# Approximate values from a learned model for known or invented materials

Q: What does ML-r2SCAN give for YAs on InP(100)?
A: The energy per unit interface area is 0.2 J m⁻².

Q: What does ML-DD-r2SCANH with spin-orbit coupling give for CuK2BP4 [I-42m]?
A: The estimated energy band gap is 2.1 eV.

Q: What does ML-r2SCAN with HSE06 band edges give for interstitial Cu (Cu_{i}) in Ag2O3 [Fdd2] (remark: further charges may be stable)?
A: The transition level ε(+1/0) measured from the VBM is 1.7 eV.

Q: What does ML-r2SCAN+rVV10 give for a stack of two FeCoTe4 monolayers (remark: this method failed a lab check)?
A: The work of adhesion (Wad) is 0.57 J m⁻².

Q: What does ML-r2SCAN give for CaTaF7 [P21/m]?
A: The E_form is -3.8 eV per atom.

Task: estimate the ML-HSE06 result for the AgFe2F8(010) surface [Pmna] (from the bulk band edges).
Answer: ionisation energy 10.1 eV

Q: What does ML-r2SCAN give for the (130) surface of Zr4ZnCd2 [Imm2]?
A: The work function φ is 3.8 eV.

Q: What does ML-r2SCAN with HSE06 band edges give for an O self-interstitial (O_{i}) in BiVO4 [P21] (remark: further charges may be stable)?
A: The transition level ε(+1/0) measured from the VBM is 1.1 eV.

Q: What does ML-r2SCAN+rVV10 give for Zr2As2S [P-3m1]?
A: The estimated energy band gap is 0.0 eV.

Task: estimate the ML-HSE06 result for melt-quenched amorphous Si0.36Al0.34Sc0.23Mg0.07O0.86N0.53 (remark: a learned potential made the glass).
Answer: estimated bandgap with tail states 4.1 eV

Task: estimate the ML-r2SCAN with hybrid band edges result for the GaN–a-Ho0.9Ta0.1O1.16N0.29 interface (remark: a learned potential made the glass; this method failed a lab check; 4f levels left out).
Answer: electron tunneling barrier 1.2 eV

Q: What does ML-r2SCAN give for RuOs2Se6 [P42/mnm]?
A: The E_form is -0.3 eV per atom.